Crystal & Space group & Case & Theory & Remark & Result \\
\hline
MgY3 & P63/mmc & (10-10) surface & ML-r²SCAN & - & surface formation energy 1.0 J/m² \\
AcZr$_2$N$_3$ & P-3m1 & - & ML-r²SCAN, quasi-harmonic to first order & - & mean linear thermal expansion coefficient at 300 K from r2SCAN 8 ppm/°C \\
a-Si$_2$Ta$_2$O$_9$ deposited on Ge & - & - & ML-r²SCAN with hybrid band edges & a learned potential made the glass; this method failed a lab check & conduction-band offset ΔE$_c$ (barrier for electrons) 2.2 eV \\
Si$_{22}$As$_{22}$Sb$_7$S$_{49}$ glass & - & - & an ML model of a learned potential & - & density (d) 2.5 g/cm^3 \\
Ni$_2$B–Si(110) interface & - & - & ML-r²SCAN with HSE06 band edges & this method failed a lab check & Schottky barrier Φ$_n$ 0.5 eV \\
Sc$_9$Y$_5$O$_5$ & P4/n & - & ML-r²SCAN+rVV10 & - & modulus of elasticity in shear 48 GPa \\
Si$_{0.64}$Sc$_{0.28}$Mg$_{0.08}$O$_{0.853}$N$_{0.618}$ glass & - & - & ML-r²SCAN+rVV10 & a learned potential made the glass & ΔE$_{form}$ -2.4 eV/atom \\
PbTiO$_3$/Bi$_{0.5}$La$_{0.5}$ScO$_3$ heterostructure, strained to LaAl$_{0.75}$Sc$_{0.25}$O$_3$ (001) & - & - & an ML model of a dielectric-dependent hybrid+SOC & this method failed a lab check & valence band lineup (first layer measured from the second layer) 0.3 eV \\
Sb$_2$S$_3$(100) on top of CdO(100), fit 2 & - & - & ML-r²SCAN+rVV10 & this method failed a lab check & W$_{sep}$ 0.5 J/m² \\
Y3Cd2B4 & P-3m1 & (0001) surface & ML-r²SCAN & - & surface formation energy 0.8 J/m² \\
Zr$_2$ScBi$_4$HO$_{13}$(1-13) & P-1 & from the bulk band edges & ML-HSE & - & ionisation energy 6.4 eV \\
K$_2$Cu$_2$ThS$_4$ & C2/m & neutral copper-site vacancy (VCu), copper-rich environment & ML-r²SCAN & - & E$_{form}$ 0.6 eV \\